formula; space group; case; theory; remark; transition level above valence band (0/-1) [eV]
SrS3; P-421m; N on S's site; ML-HSE; further charges may be stable; 1.67
SrIn2P2; #194; carbon incorporated on the phosphorus sublattice; ML-r2SCAN+rVV10 with HSE06 band edges; further charges may be stable; 0.00
Rb2AgInF6; Fm-3m; Rb vacancy; ML-HSE; further charges may be stable; 0.56
BaBiSbO6; #163; nitrogen incorporated on the oxygen sublattice; ML-DD-RSH-CAM; further charges may be stable; 3.67
AgMgInTe3; #8; antisite magnesium on the indium sublattice; ML-r2SCAN+rVV10 with HSE06 band edges; further charges may be stable; 0.06
Ba2MgBiSb; #36; lithium incorporated on the magnesium sublattice; ML-r2SCAN+rVV10 with HSE06 band edges; further charges may be stable; 0.00
Zn2InSbN4; #31; antisite zinc on the indium sublattice; ML-HSE; further charges may be stable; 0.09
Cs2Pb(CO3)2; R-3m; K on Pb's site; ML-r2SCAN with HSE06 band edges; further charges may be stable; 1.17
Sr2GaRuO6; #12; dysprosium incorporated on the ruthenium sublattice; ML-r2SCAN with HSE06 band edges; "further charges may be stable; 4f levels left out"; 0.39
In5As3P2; Cmc21; Sn on P's site; ML-HSE; further charges may be stable; 0.21
CaAg2SiS4; I222; Al on Si's site; ML-HSE; further charges may be stable; 0.00
CaBi2HfO6; R3; Al on Hf's site; ML-HSE; further charges may be stable; 0.79
CuAlP2Se6; #146; arsenic incorporated on the selenium sublattice; ML-r2SCAN+rVV10 with HSE06 band edges; further charges may be stable; 1.07
Na3SnGe2P3; #8; antisite germanium on the tin sublattice; ML-HSE; further charges may be stable; 1.34
Na3BAs2; C2/c; Sb on As's site; ML-r2SCAN+rVV10 with HSE06 band edges; further charges may be stable; 1.99
SrZnF4; #36; fluorine self-interstitial; ML-HSE; further charges may be stable; 1.22